Estimated by a model fitted to DFT

Formula	Theory	Remark	Work of separation [J/m²]
film of P-3m1 Pr$_{2}$O$_{2}$S(0001) on I4/mcm TlInTe$_{2}$(110)	ML-r²SCAN+rVV10	-	0.5
film of Pm-3m NbO(100) on Cmcm FeAl$_{6}$(100)	ML-r²SCAN+rVV10	-	2.9
Cmcm Pd3S(001) on Cmm2 V2MoO8(010)	ML-r²SCAN+rVV10	this method failed a lab check: work of separation	1.5
film of Fm-3m LuS(100) on I-4 Cu$_{2}$ZnSnSe$_{4}$(001)	ML-r²SCAN+rVV10	this method failed a lab check: work of separation	1.6
film of Cmmm BiTi$_{8}$O$_{7}$(010) on P6$_{3}$/mmc Mg(10-10)	ML-r²SCAN+rVV10	-	1.3
Imm2 Cu2SnTe3(101) on Fm-3m Pt(111)	ML-r²SCAN+rVV10	-	2.3
film of Pm-3m ZrRu(100) on Fm-3m Ag(111)	ML-r²SCAN+rVV10	-	2.8
P4/mbm Nb3Si2(111) on Fd-3m LiGa(111)	ML-r²SCAN+rVV10	-	2.1